Within ML-r²SCAN+rVV10, ML MoTe2 in contact with ZrSiTe is found to have an unrelaxed separation energy per unit area of 0.29 J m-2.
Within ML-r²SCAN+rVV10, ML HfSe2 in contact with Zn(10-10) is found to have an unrelaxed separation energy per unit area of 0.43 J m-2.
ML PdSe2 in contact with NiSi2(111) was studied in ML-r²SCAN+rVV10, where its unrelaxed separation energy per unit area equals 1.84 J m-2.
Within ML-r²SCAN+rVV10, monolayer BiOI on Ir(100) is found to have an unrelaxed separation energy per unit area of 0.97 J m-2.
Within ML-r²SCAN+rVV10, ML WSi2N4 in contact with Ni(100) is found to have an unrelaxed separation energy per unit area of 0.78 J m-2.
Within ML-r²SCAN+rVV10, ML ZrNCl in contact with Nb(100) is found to have an unrelaxed separation energy per unit area of 1.17 J m-2.
ML PtS2 in contact with ZrSiS was studied in ML-r²SCAN+rVV10, where its unrelaxed separation energy per unit area equals 0.28 J m-2.
ML MoTe2 in contact with CuZn(110) was studied in ML-r²SCAN+rVV10, where its unrelaxed separation energy per unit area equals 0.70 J m-2.